Estimates, from a fitted model

ML-estimated Debye temperature [K]
CaPtPd: 256
K$_3$ScI$_6$: 125
NaSi$_4$SbH$_8$O$_3$F$_4$: 257
DyBiSSeO: 212
NiSi$_2$W: 450
Ce$_9$Pd$_{26}$As$_{12}$: 210
ZnCo$_3$: 376
LuMn$_2$: 295
PrKV$_4$O$_{12}$: 344
LuCoPd$_4$Ge$_2$ (R$\bar{3}$m, rhombohedral): 230
Al7Nb3: 582
Ca2NiSe3: 259
Mn$_2$SiO$_5$: 548
Tm$_2$LuMn$_2$VO$_{11}$: 439
SrLiBAs$_2$O$_8$: 435
BaNiO5Sr2 (I4/mcm): 348